Surrogate-model predictions

Within ML-HSE06, the Fe_Ga-Ti_Ga complex in wurtzite GaN in P63mc (remark: shallow levels aren't counted) is found to have a ε(+1/0) − E_V of 2.11 eV.
Within surrogate HSE06, substitutional Mg on the Si site and a single Fe interstitial side by side in 4H-SiC is found to have a neutral binding energy of 3.5 eV.
Within surrogate r2SCAN, interstitial N atoms carrying total charge -3 in polar orthorhombic HfO2 is found to have an energy barrier for diffusion (excluding formation) of 1.25 eV.
Within ML-predicted HSE06, the nearest-neighbour pair of Al occupying one Ga site and O substituting for Ga in monoclinic Ga2O3 is found to have a binding energy (positive if they attract) (Fermi level at the host's own trapped hole's level) of 0.19 eV.
Within ML-HSE06, a complex of Fe on the Zr sublattice and C substituting for Zr at nearest-neighbour separation in monoclinic ZrO2 is found to have a binding energy for C_Zr(+2) + Fe_Zr(+1) → C_Zr–Fe_Zr(+3) of 0.27 eV.
Nb on Si's site next to interstitial Cu in α-quartz SiO2 in P3221 was studied in ML-estimated HSE06, where its reaction energy gain for Nb_Si(-1) + Cu_i(-1) → Nb_Si–Cu_i(-2) equals 0.29 eV.
A complex of one Zn atom in place of a host Al atom and the N-on-O substitution at nearest-neighbour separation in θ-Al2O3 was studied in estimated HSE06, where its energy lowering upon pairing, N_O(+2) + Zn_Al(+1) → N_O–Zn_Al(+3) equals 1.88 eV.
A complex of beryllium on the gallium site and germanium at a gallium site in InGaZnO4 in P2/m (an ordered alloy) was studied in surrogate HSE06 (remark: shallow levels aren't counted), where its transition level above valence band (+1/0) equals 0.41 eV.
The S_N–V_N complex in charge state -2 in AlN (wurtzite) was studied in surrogate r2SCAN, where its hopping barrier for long-range diffusion equals 5.05 eV.
Within ML-estimated HSE06, the nearest-neighbour pair of C substituting for N and an extra F atom between lattice sites in h-BN in P63/mmc is found to have a E_B (neutral) of 2.72 eV.
The Pt interstitial carrying total charge +2 in GaSb in F-43m (zinc-blende) was studied in ML-estimated r2SCAN, where its migration barrier equals 0.88 eV.
Within ML-predicted HSE06, the C_As-Ta_Ga complex in zinc-blende GaAs is found to have a pair binding energy at total charge 0 of 0.41 eV.
A hydrogen atom at an interstitial site beside an extra, interstitial carbon atom in quartz-type GeO2 was studied in ML-estimated HSE06 (remark: shallow levels aren't counted), where its energy of the +3/+1 transition above the valence band top equals 2.03 eV.
Within ML-predicted r2SCAN, vacancy-assisted Sc on Ca sites (with V_Ca) with charge -1 in CaF2 (fluorite-type) is found to have a long-range migration barrier of 2.5 eV.
Within surrogate r2SCAN, the +2 state of Mo_i in bixbyite In2O3 is found to have a hopping barrier for long-range diffusion of 1.53 eV.
The As_Si-H_i pair in Si2N2O in Cmc21 was studied in surrogate HSE06, where its binding energy associated with As_Si(+1) + H_i(-1) → As_Si–H_i(0) equals 2.38 eV.